Machine-learning estimates, not calculations

With ML-DFT-HSE06, we obtain for a Hf$_{\mathrm{La}}$-In$_{\mathrm{La}}$ pair in rhombohedral perovskite lanthanum aluminium oxide a binding energy (positive if they attract) (Hf_La(0) + In_La(0) + e⁻ → Hf_La–In_La(-1)) of 0.15 eV. Calculations on a F$_{\mathrm{C}}$-Pd$_{\mathrm{C}}$ pair in cubic diamond (carbon) with ML-predicted DFT-HSE06 (remark: shallow levels aren't counted) yield a transition level above valence band (+1/0) of 1.88 eV. Calculations on a Na$_{\mathrm{Zn}}$-P$_{\mathrm{Zn}}$ pair in ZnO (zinc monoxide) with surrogate DFT-HSE06 (remark: shallow levels aren't counted) yield a transition level above valence band (+2/0) of 2.17 eV. Calculations on diffusion of Si-site As via Si vacancies in hexagonal SiC (carborundum) [P6$_3$mc] (4H, singly negative) with ML-DFT-r2SCAN yield a migration barrier of 3.87 eV. With ML-DFT-HSE06, we obtain for a S$_{\mathrm{N}}$-Sr$_{\mathrm{Ga}}$ pair in GaN (gallium mononitride) a binding energy (positive if they attract) (S_N(+1) + Sr_Ga(0) → S_N–Sr_Ga(+1)) of 0.14 eV. With estimated DFT-HSE06, we obtain for a Si$_{\mathrm{Zn}}$-Ti$_{\mathrm{In}}$ pair in monoclinic InGaZnO$_4$ (indium gallium zinc oxide) [P2/m] (alloy in an ordered configuration) a binding energy (positive if they attract) (Fermi level at the conduction band's bottom) of -0.47 eV. With ML-DFT-HSE06, we obtain for a Mn$_{\mathrm{B}}$-Fe$_{\mathrm{i}}$ pair in c-boron nitride a binding energy (positive if they attract) (Fermi level at the valence band's top) of -1.31 eV. With surrogate DFT-HSE06, we obtain for As on B's site next to Sc on B's site in cubic BAs [F-43m] a binding energy (positive if they attract) (between neutral defects) of 0.12 eV. Calculations on a S$_{\mathrm{O}}$-Sr$_{\mathrm{Hf}}$ pair in monoclinic ordered Hf$_{0.5}$Zr$_{0.5}$O$_2$ [Pc] (alloy in an ordered configuration) with ML-DFT-HSE06 (remark: shallow levels aren't counted) yield a transition level above valence band (-2/-3) of 5.58 eV. Calculations on Be on Si's site next to Sc on Si's site in β-Si3N4 [P63/m] with surrogate DFT-HSE06 yield a binding energy (positive if they attract) (between neutral defects) of 1.25 eV. With estimated DFT-HSE06, we obtain for a C$_{\mathrm{F}}$-H$_{\mathrm{i}}$ pair in α-calcium difluoride a binding energy (positive if they attract) (C_F(+5) + H_i(+1) → C_F–H_i(+6)) of -1.9 eV. With estimated DFT-HSE06, we obtain for a W$_{\mathrm{Hf}}$-W$_{\mathrm{Hf}}$ pair in monoclinic hafnium(IV) oxide a binding energy (positive if they attract) (W_Hf(0) + W_Hf(+1) → W_Hf–W_Hf(+1)) of 0.27 eV. With estimated DFT-HSE06, we obtain for diffusion of O-site Se via O vacancies in trigonal La$_2$O$_3$ (lanthanum sesquioxide) [P$\bar{3}$m1] (hexagonal, net charge 0) a migration barrier of 3.07 eV. Calculations on an I$_{\mathrm{P}}$-S$_{\mathrm{P}}$ pair in InP (indium monophosphide) with surrogate DFT-HSE06 (remark: shallow levels aren't counted) yield a transition level above valence band (+3/+1) of 0.95 eV. Calculations on a vacancy of Ge next to interstitial Na in diamond-cubic Ge [Fd-3m] with ML-estimated DFT-HSE06 yield a binding energy (positive if they attract) (v_Ge(-1) + Na_i(+1) → v_Ge–Na_i(0)) of 0.72 eV. Calculations on a Re$_{\mathrm{W}}$-Se$_{\mathrm{W}}$ pair in 2H-tungsten(IV) selenide with ML-estimated DFT-HSE06 yield a binding energy (positive if they attract) (Re_W(0) + Se_W(-1) → Re_W–Se_W(-1)) of 0.7 eV. With ML-predicted DFT-HSE06, we obtain for a S$_{\mathrm{O}}$-Si$_{\mathrm{Ti}}$ pair in anatase titanium(IV) oxide a binding energy (positive if they attract) (S_O(+2) + Si_Ti(0) → S_O–Si_Ti(+2)) of 0.87 eV. With ML-predicted DFT-HSE06, we obtain for La on Al's site next to Na on Al's site in wurtzite AlN [P63mc] (remark: shallow levels aren't counted) a transition level above valence band (0/-1) of 1.39 eV. Calculations on an O$_{\mathrm{S}}$-Cu$_{\mathrm{i}}$ pair in molybdenite (moly disulfide) [P6$_3$/mmc] with ML-predicted DFT-HSE06 (remark: shallow levels aren't counted) yield a transition level above valence band (0/-1) of 1.38 eV. Calculations on an O$_{\mathrm{As}}$-Li$_{\mathrm{i}}$ pair in GaAs (gallium monoarsenide) with ML-estimated DFT-HSE06 yield a binding energy (positive if they attract) (O_As(+1) + Li_i(+1) → O_As–Li_i(+2)) of -0.14 eV. Calculations on an Ag$_{\mathrm{Si}}$-O$_{\mathrm{N}}$ pair in sinoite (disilicon dinitride oxide) with ML-estimated DFT-HSE06 (remark: shallow levels aren't counted) yield a transition level above valence band (-1/-2) of 2.45 eV. With ML-DFT-r2SCAN, we obtain for Ti diffusing interstitially in ZnSe (zinc monoselenide) (net charge 0) a migration barrier of 1.18 eV. With surrogate DFT-HSE06, we obtain for a B$_{\mathrm{Si}}$-Na$_{\mathrm{Ge}}$ pair in zinc blende Si$_{0.5}$Ge$_{0.5}$ [F$\bar{4}$3m] (alloy in an ordered configuration) a binding energy (positive if they attract) (between neutral defects) of 1.01 eV. Calculations on diffusion of In-site Cd via In vacancies in cubic In$_2$O$_3$ (diindium trioxide) [Ia$\bar{3}$] (bixbyite, net charge -4) with ML-predicted DFT-r2SCAN yield a migration barrier of 2.08 eV.